Surrogate-model predictions

At the ML-predicted HSE06 level, a fluorine–copper defect pair (F$_{\mathrm{O}}$–Cu$_{\mathrm{i}}$) in monoclinic HfO$_2$ shows a binding energy E$_b$ (positive = bound) for (F$_{\mathrm{O}}$–Cu$_{\mathrm{i}}$) (q = 0) from F$_{\mathrm{O}}$ (q = +1) + Cu$_{\mathrm{i}}$ (q = -1) of 0.63 eV.